Neural-network predictions for known or invented materials (not first-principles results):

Calculations on the CaFe2BN (112) surface in #63 with ML-DFT (r2SCAN) yield an adsorption energy of CO by r2SCAN of -2.28 eV.
With ML-RPBE, we obtain for the Au2NiTl (11-20) surface in #187 an adsorption energy of N by RPBE of 1.24 eV.
Calculations on the (101) surface of Ti5GeSb2 in I4/mcm with an ML model of the study of adsorption in HSE06 (starting from r2SCAN's structures) yield an adsorption energy of H by HSE06 of -1.37 eV.
With ML-DFT (r2SCAN), we obtain for the (100) surface of Cu5HfC4 in C2/m an adsorption energy of CO by r2SCAN of -1.24 eV.
With ML-DFT (r2SCAN), we obtain for the NpFe4Al8 (110) surface in #139 an adsorption energy of N by r2SCAN of -1.07 eV.
Calculations on the SmPd2Pb (001) surface in #51 with ML-RPBE yield an adsorption energy of C by RPBE of 3.94 eV.
Calculations on the (110) surface of Ru2MgSn in P4/mmm with ML-DFT (r2SCAN) yield an adsorption energy of H by r2SCAN of -0.97 eV.
With an ML model of the study of adsorption in HSE06 (starting from r2SCAN's structures), we obtain for the Al2Si2O7 (110) surface in #12 an adsorption energy of H by HSE06 of 1.57 eV.
Calculations on the ThZn2 (112) surface in #141 with ML-RPBE yield an adsorption energy of CO by RPBE of -1.36 eV.
Calculations on the Y3Au4Ga7 (51-2) surface in #12 with ML-DFT (r2SCAN) yield an adsorption energy of CO by r2SCAN of -0.89 eV.
With an ML model of the study of adsorption in HSE06+D4 (starting from r2SCAN's structures), we obtain for the Cu2ZnSnTe3S (010) surface in #8 an adsorption energy of O by HSE06+D4 of 1.66 eV.
With ML-RPBE, we obtain for the Zr4N (100) surface in #221 an adsorption energy of OH by RPBE of -2.07 eV.
With ML-RPBE, we obtain for the bcc nickel (100) surface an adsorption energy of O by RPBE of 0.02 eV.
With ML-RPBE, we obtain for the GeNi2H (0001) surface in #164 an adsorption energy of H by RPBE of -0.03 eV.
Calculations on the (100) surface of KNbC2 in Fd-3m with an ML model of the study of adsorption in HSE06 (starting from r2SCAN's structures) yield an adsorption energy of O by HSE06 of -0.64 eV.
Calculations on the (10-10) surface of Pd2IrAl3 in P63/mmc with ML-RPBE yield an adsorption energy of H by RPBE of -0.27 eV.